Approximate values from a learned model (not first-principles results).

a-Nb16Ni10Ta74 by ML-DFT (r2SCAN) (remark: a learned potential made the glass; the modulus is about 15% above a fully relaxed glass's) -> Young's modulus 132 GPa
melt-quenched amorphous Ag36Sb35Se8Te21 by ML-r2SCAN+rVV10 (remark: a learned potential made the glass) -> Young's modulus 35.0 GPa
melt-quenched amorphous Ge46S45Sn9 by ML-r2SCAN+rVV10 (remark: a learned potential made the glass) -> Young's modulus 40.3 GPa
melt-quenched amorphous Zr0.64Y0.31Si0.05OxNy (N/(N+O) = 0.36) by ML-r2SCAN+rVV10 (remark: a learned potential made the glass) -> Young's modulus 132 GPa
melt-quenched amorphous Nb0.7Si0.3O2.35 by ML-r2SCAN+rVV10 (remark: a learned potential made the glass) -> Young's modulus 60 GPa
melt-quenched amorphous As8Ge42Nb50 by ML-r2SCAN+rVV10 (remark: a learned potential made the glass) -> Young's modulus 127 GPa
amorphous Sn50Te50 oxynitride with 43% N by ML-r2SCAN+rVV10 (remark: a learned potential made the glass) -> Young's modulus 67 GPa
melt-quenched amorphous Si0.61H0.31N0.08 (2.216 g/cc) by ML-r2SCAN+rVV10 (remark: a learned potential made the glass) -> Young's modulus 91 GPa